Values estimated by a neural network for materials that may not exist (not first-principles results)

[ML-r2SCAN+rVV10] double-layer Pt₃SBr₇ (remark: this method failed a lab check): work of separation = 0.268 J/m²
[ML-r2SCAN+rVV10] double-layer SeTe (remark: this method failed a lab check): work of separation = 0.351 J/m²
[ML-r2SCAN+rVV10] double-layer GeAsTe (remark: this method failed a lab check): work of separation = 0.292 J/m²
[ML-r2SCAN+rVV10] double-layer AlNH₃F₃ (remark: this method failed a lab check): work of separation = 0.575 J/m²
[ML-r2SCAN+rVV10] double-layer GeI₂ (remark: this method failed a lab check): work of separation = 0.202 J/m²
[ML-r2SCAN+rVV10] bilayer RhSeCl (remark: this method failed a lab check): work of separation = 0.276 J/m²
[ML-r2SCAN+rVV10] double-layer SiBi₂ (remark: this method failed a lab check): work of separation = 0.350 J/m²
[ML-r2SCAN+rVV10] double-layer Zr₂BiP₂ (remark: this method failed a lab check): work of separation = 0.399 J/m²
[ML-r2SCAN+rVV10] bilayer NiI2 (remark: this method failed a lab check): work of separation = 0.228 J/m²
[ML-r2SCAN+rVV10] double-layer MoNBr₃ (remark: this method failed a lab check): work of separation = 0.184 J/m²
[ML-r2SCAN+rVV10] double-layer NiAs₂ (remark: this method failed a lab check): work of separation = 0.473 J/m²
[ML-r2SCAN+rVV10] double-layer Sr(OH)₂ (remark: this method failed a lab check): work of separation = 0.477 J/m²